At the ML-r2SCAN+rVV10 level, palladium silicide (0001) (Fe2P type) covered by nickel(001) (remark: this method failed a lab check) shows an interfacial work of separation of 3.6 J m-2. At the ML-r2SCAN+rVV10 level, CrSi₃N₃H₆S₆ [R-3] shows an electron band mass of 4 m_0.